Surrogate-model predictions

{"formula": "I-4 ZnGa2Te4(001) on Fd-3m ZnAl2O4(100)", "xc": "estimated r2SCAN+rVV10", "work per unit area to separate the interface into two free surfaces [J/m2]": 1.2}
{"formula": "F-43m BeS (111)A deposited on P63mc PbI2 (0001) [4H polytype]", "xc": "estimated r2SCAN+rVV10", "work per unit area to separate the interface into two free surfaces [J/m2]": 0.3}
{"formula": "Pnma YCrO3 (001) deposited on P63/mmc WS2 (0001)", "xc": "estimated r2SCAN+rVV10", "work per unit area to separate the interface into two free surfaces [J/m2]": 0.5}
{"formula": "P42/mnm TaO2 (110) deposited on Fm-3m CaS (100)", "xc": "estimated r2SCAN+rVV10", "remark": "this method failed a lab check: work of separation", "work per unit area to separate the interface into two free surfaces [J/m2]": 1}
{"formula": "Fm-3m DyH2 (110) deposited on I4/mmm Ba2ZrS4 (001)", "xc": "estimated r2SCAN+rVV10", "remark": "this method failed a lab check: work of separation", "work per unit area to separate the interface into two free surfaces [J/m2]": 0.9}
{"formula": "I4/m Ta4N5 (001) deposited on P63/mmc Zn (0001)", "xc": "estimated r2SCAN+rVV10", "work per unit area to separate the interface into two free surfaces [J/m2]": 1.3}
{"formula": "P63/mmc Co (10-10) deposited on P63mc GaN (10-10)", "xc": "estimated r2SCAN+rVV10", "remark": "this method failed a lab check: work of separation", "work per unit area to separate the interface into two free surfaces [J/m2]": 2.2}
{"formula": "Fm-3m Pd (100) deposited on I-42d AgGaSe2 (110)", "xc": "estimated r2SCAN+rVV10", "remark": "this method failed a lab check: work of separation", "work per unit area to separate the interface into two free surfaces [J/m2]": 2.2}
{"formula": "F-43m CdS (100) deposited on I4/mmm SnF4 (001)", "xc": "estimated r2SCAN+rVV10", "work per unit area to separate the interface into two free surfaces [J/m2]": 0.3}
{"formula": "C2/m Ni3Sn4 (100) deposited on Fm-3m MgO (100)", "xc": "estimated r2SCAN+rVV10", "remark": "this method failed a lab check: work of separation", "work per unit area to separate the interface into two free surfaces [J/m2]": 1.1}
{"formula": "Fd-3m MgCu2(111) on Cmc21 Si2N2O(010)", "xc": "estimated r2SCAN+rVV10", "remark": "this method failed a lab check: work of separation", "work per unit area to separate the interface into two free surfaces [J/m2]": 2.8}
{"formula": "Pm-3m Cu3Au (110) deposited on Pm-3m HoTl (110)", "xc": "estimated r2SCAN+rVV10", "work per unit area to separate the interface into two free surfaces [J/m2]": 2.9}